| Compound | Space group | Theory | Remark | Predicted electronic band gap [eV] |
|---|---|---|---|---|
| In2H2P2O7 | C2/c, No. 15 | ML-hybrid DFT (HSE06) | - | 4.81 |
| KBe16Sb5O28 | Cmm2 | ML-hybrid DFT (HSE06) | - | 4.44 |
| Li4Ti3Nb3Ni3RhO20 | I4/mmm, No. 139 | ML-hybrid DFT (HSE06) | - | 2.71 |
| Tl2BrCl | Amm2, No. 38 | an ML model of an optimally tuned hybrid with spin-orbit coupling | - | 3.05 |
| RbAgSnBi2 | P2 | ML-hybrid DFT (HSE06) | - | 0.00 |
| V6NiB3P2F38 | P3, No. 143 | ML-hybrid DFT (HSE06) | - | 2.44 |
| Sc2TiB4S | P-6m2 | ML-hybrid DFT (HSE06) | - | 0.00 |
| Sr2CoHfO6 | P4/mmm, No. 123 | ML-hybrid DFT (HSE06) | - | 0.00 |
| LiCoPaO4 | Imma, No. 74 | ML-hybrid DFT (HSE06) | - | 4.00 |
| HfTiFe2Ir2Al2 | P-1, No. 2 | ML-HSE06 with spin-orbit coupling | - | 1.07 |
| TlLaH2ON5·2H2O | C2/c | ML-hybrid DFT (HSE06) | - | 2.75 |
| La2In2SnGeBi2 | Immm | ML-hybrid DFT (HSE06) | - | 0.00 |
| Li11Bi3Te9S | R-3m | ML-hybrid DFT (HSE06) | - | 1.69 |
| Sr5In2C4 | Cmce, No. 64 | ML-hybrid DFT (HSE06) | - | 0.00 |
| AgTaMo2S6 | Cmc21 | ML-hybrid DFT (HSE06) | - | 1.31 |
| NaMgBTe3 | Pnma, No. 62 | ML-HSEsol | - | 2.04 |
| C6H5NO2S3 | P2_1/c, No. 14 | ML-hybrid DFT (HSE06) | - | 2.96 |
| Ga3AsP2 | I-4m2 | ML-hybrid DFT (HSE06) | - | 2.01 |
| Ga2SbAs | Pma2, No. 28 | ML-hybrid DFT (HSE06) | - | 0.82 |
| Mg3Cu2O4F2 | I4/mmm, No. 139 | ML-hybrid DFT (HSE06) | - | 3.02 |
| Co3Ni3Ir | P6_3/m, No. 176 | ML-hybrid DFT (HSE06) | - | 0.00 |
| CuDy4Ge3O13 | P63 | ML-hybrid DFT (HSE06) | 4f levels left out | 3.69 |
| CeOCl4 | I4/m | ML-hybrid DFT (HSE06) | - | 2.27 |
| KPb5LuO12 | C2/m, No. 12 | ML-hybrid DFT (HSE06) | - | 1.86 |